formula; space group; system; method; remark; result
Ag(111) contact to single-layer GeS; -; -; ML-r²SCAN+rVV10 with HSE06 band edges; this method failed a lab check; electron barrier 0.90 eV
interface between Zn(0001) and Li₃PO₄(010); -; -; ML-r²SCAN+rVV10; this method failed a lab check; work of separation 0.42 J/m²
TiPdP; No. 62; -; ML-r2SCAN; -; phonon-limited resistivity at 300 K 123 μΩ cm
amorphous iron-carbon-nitrogen (28 at.% Fe, 16 at.% C and 56 at.% N, density 3.355 g/cm³); -; -; ML-r²SCAN+rVV10; a learned potential made the glass; formation energy 0.17 eV/atom
ScVAl₂B₈; No. 183; -; ML-r2SCAN; -; phonon-limited resistivity at 300 K 13.9 μΩ cm
ScInSnGeTe₆; No. 146; temperature: 300; ML-r²SCAN+rVV10; -; mean lattice thermal conductivity with one isotope of each element at 300 K by the Boltzmann equation in r2SCAN 1.67 W/(m K)
amorphous Si48La36Al16 oxynitride with 59% N; -; -; ML-r²SCAN+rVV10; a learned potential made the glass; formation energy -2.18 eV/atom
KBePO4; Pna21; As on O's site; ML-r²SCAN with HSE06 band edges; further charges may be stable; transition level above valence band (+1/0) 3.22 eV
amorphous germanium-antimony-selenium (34 at.% Ge, 8 at.% Sb and 58 at.% Se); -; -; ML-r²SCAN+rVV10; a learned potential made the glass; Young's modulus 21.9 GPa
AlAs₀.₁₂₅P₀.₈₁₂₅Sb₀.₀₆₂₅/GaAs₀.₇₅Sb₀.₂₅ heterostructure, coherently strained to (001)-oriented InP; -; -; ML-HSE06+SOC; this method failed a lab check; electron barrier from the first layer into the second 0.02 eV
amorphous Si59Hf23O18 oxynitride with 6% N; -; -; ML-r²SCAN+rVV10; a learned potential made the glass; formation energy -3.02 eV/atom
In₀.₃₁₂₅Al₀.₆₈₇₅As₀.₃₇₅Sb₀.₆₂₅/Al₀.₅₆₂₅Ga₀.₄₃₇₅As₀.₀₆₂₅Sb₀.₉₃₇₅ heterostructure, coherently strained to (001)-oriented InP; -; -; ML-HSE06+SOC; this method failed a lab check; electron barrier from the first layer into the second -0.05 eV
GaN channel with an a-Si₀.₈Ta₀.₂O₂.₁ dielectric; -; -; ML-r²SCAN with hybrid band edges; "a learned potential made the glass; this method failed a lab check"; electron barrier 2.84 eV
amorphous Sc₁₃.₅Sr₁₁.₃B₁₀.₈Al₇.₈O₅₁N₅.₇; -; -; ML-r²SCAN+rVV10; a learned potential made the glass; formation energy -3.08 eV/atom
In₀.₅Ga₀.₅As₀.₉₃₇₅P₀.₀₆₂₅/In₀.₀₆₂₅Al₀.₅₆₂₅Ga₀.₃₇₅As₀.₄₃₇₅Sb₀.₅₆₂₅ heterostructure, coherently strained to (001)-oriented InP; -; -; ML-HSE06+SOC; this method failed a lab check; electron barrier from the first layer into the second 0.98 eV
C₁₁H₁₀BrCuN₃S₂; No. 2; -; ML-r²SCAN+rVV10; -; hole mass 13.8 m_e
Rb2Be14Si7Ge8As30; I-4; -; ML-r2SCAN; without LO-TO splitting; highest zone-center phonon 554 cm⁻¹
P-3m1 CaI2(0001) on P4/nmm BaZrN2(001); -; -; ML-r²SCAN+rVV10 with HSE06 band edges; -; valence offset (film less substrate) -3.48 eV
interface between Ce(111) and Y₂SiO₅(1̄11); -; -; ML-r²SCAN+rVV10 with HSE06 band edges; -; electron barrier 1.86 eV
NaZn4V3O12; I-42d; -; ML-r2SCAN; -; electronic permittivity 3.98
amorphous Bi-La-Sn-Zr-O (cation ratio Bi:La:Sn:Zr = 42:24:21:13); -; -; ML-r²SCAN+rVV10; a learned potential made the glass; density 7.05 g/cm³
Ac2MgTiS6; P21/c; (100) surface; ML-r²SCAN+rVV10; -; ionization energy 6.18 eV
F-43m SiC(100) on R-3m Bi2GeTe4(0001); -; -; ML-r²SCAN+rVV10 with HSE06 band edges; -; valence offset (film less substrate) -1.24 eV
ZrGa5MoPt2; R-3m; -; ML-r2SCAN; -; shear modulus 60 GPa
interface between Cu(111) and HfSiO₄(101); -; -; ML-r²SCAN+rVV10 with HSE06 band edges; -; electron barrier 3.84 eV
P-1 CaGe2O5(10-1) on Fm-3m Na2Se(111); -; -; ML-r²SCAN+rVV10 with HSE06 band edges; -; valence offset (film less substrate) -1.92 eV
amorphous As3Ge5Si2Te90; -; -; ML-r²SCAN+D3; a learned potential made the glass; formation energy 0.11 eV/atom
Ru₃Al on top of a-HfSiO₄, interfacial oxygen 4.5 nm⁻²; -; -; ML-r2SCAN; "a learned potential made the glass; this method failed a lab check"; effective work function 4.97 eV
NaGd4Ag3O8; R3; -; ML-r2SCAN; -; mean lattice thermal conductivity with one isotope of each element at 300 K by the Boltzmann equation in r2SCAN 2.91 W/(m K)
Mg₂N₃Br; No. 15; -; ML-r²SCAN and r²SCAN+rVV10; -; electronic permittivity 3.65
BiTaSe₂; No. 35; -; ML-HSE06; -; estimated band gap 0.00 eV
Zr₃PaSn₄Os₂Au₂; No. 12; -; ML-r2SCAN; -; formation energy -0.52 eV per atom